| formula | symmetry | system | functional | remark | result |
|---|---|---|---|---|---|
| CuInHfSeS2 | Cmcm | - | ML-DFT-r2SCAN | - | formation energy -1.04 eV/atom |
| MgTe0.375Se0.625/indium arsenide heterostructure grown on InAs(110) | - | - | ML-HSE06 + spin-orbit coupling | this method failed a lab check | electron barrier from the first layer into the second -1.44 eV |
| LaPS4 | I41/acd | - | ML-DFT-r2SCAN | - | hole mass 2.19 m_e |
| film of ScPd on AlGaAs2(110) | - | - | ML-DFT-r2SCAN | - | interface energy 0.10 J/m² |
| Sc3Hf2Cr | P21/m | - | ML-DFT-r2SCAN | - | estimated band gap 0.00 eV |
| K2WO3S | C2/m | (100) facet, from the bulk band edges | ML-DFT-r2SCAN | - | ionization potential 4.57 eV |
| a-(Ta2O5)0.399(SiO2)0.601 | - | - | ML-r2SCAN+rVV10 | a learned potential made the glass | Young's modulus 76 GPa |
| Ti2AlC(0001) [P63/mmc]/zinc diphosphide (001) [P43212] | - | - | ML-r2SCAN+rVV10 | this method failed a lab check | work of separation 2.84 J/m² |
| yttrium niobate | I41/a | Nb-site Ni (Ni_{Nb}) | ML-r2SCAN with HSE06 band edges | further charges may be stable | transition level above valence band (0/-1) 1.46 eV |
| a-Ge7As7Sb15Se11S60 (at.%) | - | - | an ML model of a learned potential | - | density 3.36 g/cm³ |
| La3AlO6 | Cmc21 | Al-site Ti (Ti_{Al}) | ML-r2SCAN with HSE06 band edges | further charges may be stable | transition level above valence band (+1/0) 4.35 eV |
| Cs3PrSb2O6 | P-3m1 | neutral Cs vacancy (V_{Cs}), Cs-rich | ML-DFT-r2SCAN | - | formation energy 4.15 eV |
| Y6Ga3CuO15 | P21/c | - | ML-r2SCAN+rVV10 | - | hole mass 4.3 m_e |
| TlTaW2Se6 | P-1 | - | ML-r2SCAN+rVV10 | - | electron effective mass 0.89 m_e |
| a-(B2O3)0.575(SiO2)0.425 | - | - | ML-r2SCAN+rVV10 | a learned potential made the glass | density 2.05 g/cm³ |
| Ga2V4S7 | C2/m | - | ML-r2SCAN+rVV10 | without LO-TO splitting | highest zone-center phonon 383 cm-1 |
| SiS2 | I-42d | Al on Si's site | an ML model of the study of a defect (r2SCAN, against HSE06's band edges) | further charges may be stable | defect's formation energy in mid-gap, under the growth that favours it 0.00 eV |
| Ca4Si3SnAs2P6 | C2 | As vacancy | ML-DD-RSH-CAM | further charges may be stable | transition level above valence band (+1/0) 1.00 eV |
| film of titanium nitride (001) on thortveitite-type yttrium disilicate (111) | - | - | ML-r2SCAN+rVV10 with HSE06 band edges | - | electron barrier 1.56 eV |
| a-Sb18Te11Se71 (at.%) | - | - | an ML model of a learned potential | - | density 4.90 g/cm³ |
| Ag0.5Na0.5TaO3/SrSn0.25Hf0.75O3 heterostructure grown on NaTaO3(001) | - | - | an ML model of a dielectric-dependent hybrid + spin-orbit coupling | this method failed a lab check | hole barrier from the first layer into the second 1.06 eV |
| SrAgScSe3 | Cmm2 | - | ML-DFT-HSE06 | - | electronic permittivity 7.05 |
| a-SiO2/(Li,V)O_x/a-HfO2 (Li:V = 50:50 in the interlayer) | - | - | ML-DFT-r2SCAN | a learned potential made the glass; this method failed a lab check; the HfO2 is largely crystalline | threshold shift -0.723 V |
| Ca3Mg2PbOF4 | C2 | - | ML-DFT-r2SCAN | - | shear modulus 29.5 GPa |